## C₁₁H₁₆N₄O(1 0 0) slab in P1̄, No. 2, from the bulk band edges
ML-hybrid DFT (HSE06) results
electron affinity: 1.2 eV

## Sn₃SiO₅(0 0 1) slab in C2, No. 5, from the bulk band edges
ML-r2SCAN+rVV10 results
electron affinity: 3.0 eV

## Sr₃SnOSe₄(1 1 0) slab in Pmc2₁, No. 26, from the bulk band edges
ML-DFT (r2SCAN) results
electron affinity: 3.7 eV

## LaOF(1 0 0) slab in P2₁/c, No. 14, from the bulk band edges
ML-DFT (r2SCAN) results
electron affinity: 0.8 eV

## Sr₃Ga₂P₄(0 1 0) slab in Pnnm, No. 58, from the bulk band edges
ML-hybrid DFT (HSE06) results
electron affinity: 1.6 eV

## In₂WO₆(2 1 1) slab in P4₂/mnm, No. 136, from the bulk band edges
ML-hybrid DFT (HSE06) results
electron affinity: 5.3 eV

## C3H8Cl5N2LiO2Os in P-1, (10-1) surface, from the bulk band edges
ML-r2SCAN+rVV10 results
electron affinity: 5.3 eV

## CsK₂As(1 1 0) slab in Fm3̄m, No. 225, from the bulk band edges
ML-DFT (r2SCAN) results
electron affinity: 0.9 eV

## MgTa2Sn2B2H6O16 in P42/n, (310) surface, from the bulk band edges
ML-hybrid DFT (HSE06) results
electron affinity: 3.2 eV

## BaSrGa4H16 in Fddd, (011) surface, from the bulk band edges
ML-DFT (r2SCAN) results
electron affinity: 2.2 eV

## CaMg3CN4 in I41/a, (001) surface, from the bulk band edges
ML-DFT (r2SCAN) results
electron affinity: 0.5 eV

## Tl₃(TeO₆)(ScO₃) in P6₃, No. 173, (101̄0) face, from the bulk band edges
ML-DFT (r2SCAN) results
electron affinity: 6.3 eV

## Sc(NH₃)Cl₃(0 1 0) slab in P1̄, No. 2, from the bulk band edges
ML-r2SCAN+rVV10 results
electron affinity: 3.5 eV

## Au₃Cu₃P₂S₈(0 1 1̄) slab in P1, No. 1, from the bulk band edges
ML-DFT (r2SCAN) results
electron affinity: 4.3 eV

## Ag2BeGeS4 in I-4, (001) surface, from the bulk band edges
ML-hybrid DFT (HSE06) results
electron affinity: 4.2 eV

## ZrF₄(0 1 0) slab in P2/c, No. 13, from the bulk band edges
ML-hybrid DFT (HSE06) results
electron affinity: 4.2 eV

## K₂Pb(OH)₆(112̄0) slab in R3̄, No. 148, from the bulk band edges
ML-DFT (r2SCAN) results
electron affinity: 3.2 eV

## Ba₄Mn₂O₇(2 2 1) slab in Cmce, No. 64, from the bulk band edges
ML-r2SCAN+U results
electron affinity: 0.7 eV

## In₄S₃(2 1 1) slab in Pnnm, No. 58, from the bulk band edges
ML-hybrid DFT (HSE06) results
electron affinity: 4.0 eV

## KDyP4O12 in C2/c, (11-1) surface, from the bulk band edges
ML-hybrid DFT (HSE06) results
remark: 4f levels left out
electron affinity: 1.6 eV

## Mg2ZnTe6S6 in P-1, (021) surface, from the bulk band edges
ML-r2SCAN+rVV10 results
electron affinity: 4.8 eV

## Ca₂RuO₅(1 1̄ 0) slab in P1̄, No. 2, from the bulk band edges
ML-hybrid DFT (HSE06) results
electron affinity: 4.1 eV

## Ca4ZnO5 in C2/m, (20-1) surface, from the bulk band edges
ML-hybrid DFT (HSE06) results
electron affinity: 0.1 eV

## Mg2HgS3O12 in P1, (100) surface, from the bulk band edges
ML-r2SCAN+U results
electron affinity: 5.5 eV

## LiSc(IO3)4 in P-1, (103) surface, from the bulk band edges
ML-hybrid DFT (HSE06) results
electron affinity: 3.3 eV

## LaCu₂O₄(1 1 1) slab in C2/c, No. 15, from the bulk band edges
ML-DFT (r2SCAN) results
electron affinity: 4.3 eV

## zircon ErVO₄(1 1 0) slab, from the bulk band edges
ML-DFT (r2SCAN) results
remark: 4f levels left out
electron affinity: 4.9 eV

## Bi₂ZrO₅(1 1 0) slab in Cmc2₁, No. 36, from the bulk band edges
ML-hybrid DFT (HSE06) results
electron affinity: 2.3 eV

## β-Li₃Sb(1 1 1) slab, from the bulk band edges
ML-r2SCAN+rVV10 results
electron affinity: 2.0 eV

## MgScGaO4 in Cmcm, (111) surface, from the bulk band edges
ML-hybrid DFT (HSE06) results
electron affinity: 2.1 eV

## ZnMg₂S₃(3 1 1) slab in Cmc2₁, No. 36, from the bulk band edges
ML-r2SCAN+rVV10 results
electron affinity: 3.1 eV

## Ga₂O₃(101̄0) slab in P3₁21, No. 152, from the bulk band edges
ML-hybrid DFT (HSE06) results
electron affinity: 4.5 eV